Estimates for ideal, clean interfaces

Crystal, Theory, Remark, Ideal work of separation (W_sep) [J/m²]
FePd(101) (P4/mmm)/Mg(0001) (P63/mmc) interface, ML-estimated r²SCAN+rVV10, -, 2.77
Fm-3m Ag(100) on R-3m KLuS2(10-14), ML-estimated r²SCAN+rVV10, this method failed a lab check: work of separation, 0.65
YZn(111) (Pm-3m)/TaNi3(100) (Pmmn) interface, ML-estimated r²SCAN+rVV10, -, 3.38
CuAu(110) (P4/mmm)/BeTe(111)B (F-43m) interface, ML-estimated r²SCAN+rVV10, this method failed a lab check: work of separation, 1.12